Rough figures, taken from calculations and perturbed at random

baddeleyite-type hafnium(IV) oxide, Sr atom occupying a Hf lattice site neighboring a missing O atom by approximate DFT-HSE06 (remark: the host may rearrange around Sr_Hf–v_O(+2); a lower state of Sr_Hf–v_O(+2) may be missing) => (+2/0) thermodynamic transition level below the conduction band edge 4.65 eV
c-diindium trioxide, N atom occupying an O lattice site neighboring a W atom occupying an In lattice site by approximate DFT-HSE06 (remark: the host may rearrange around N_O–W_In(+5); N_O–W_In(+5) may not be converged) => (+5/+4) thermodynamic transition level below the conduction band edge 2.1 eV
HfZrO4 (space group Pc), C on O's site next to Y on Zr's site, an ordered alloy by approximate DFT-HSE06 (remark: the host may rearrange around C_O–Y_Zr(+3)) => (+3/+2) thermodynamic transition level below the conduction band edge 2.77 eV
4H-SiC (space group P63mc), Al on Si's site next to Cl on C's site by approximate DFT-HSE06 => (0/-1) thermodynamic transition level below the conduction band edge -0.23 eV
aluminium nitride (AlN), Zr atom occupying an Al lattice site neighboring a missing Al atom by approximate DFT-HSE06 => (+1/0) thermodynamic transition level below the conduction band edge 4.55 eV
indium gallium zinc oxide (InGaZnO4) (space group P2/m, monoclinic), N atom occupying an O lattice site neighboring a W atom occupying an In lattice site, an ordered alloy by approximate DFT-HSE06 (remark: N_O–W_In(+7) has rearranged away from the named sites; N_O–W_In(+7) may not be converged; N_O–W_In(+5) is lower with its parts further apart; the host may rearrange around N_O–W_In(+5); N_O–W_In(+5) may not be converged) => (+7/+5) thermodynamic transition level below the conduction band edge 2.45 eV
gallium mononitride (GaN), As atom occupying a N lattice site neighboring a C atom occupying a N lattice site by approximate DFT-HSE06 => (+2/+1) thermodynamic transition level below the conduction band edge 3.04 eV
beta-Si3N4 (space group P63/m), Al on Si's site next to O on N's site by approximate DFT-HSE06 (remark: the host may rearrange around Al_Si–O_N(-2)) => (0/-2) thermodynamic transition level below the conduction band edge 1.25 eV
alpha-aluminum(III) oxide, C atom occupying an O lattice site neighboring the Cu interstitial by approximate DFT-HSE06 (remark: a level of C_O–Cu_i may be missing) => (+1/0) thermodynamic transition level below the conduction band edge 5.02 eV
α-quartz germanium(IV) oxide (space group P3121, trigonal), Y atom occupying a Ge lattice site neighboring the H interstitial by approximate DFT-HSE06 (remark: the host may rearrange around Y_Ge–H_i(-2); at or just beyond a band edge in HSE06) => (0/-2) thermodynamic transition level below the conduction band edge 0.37 eV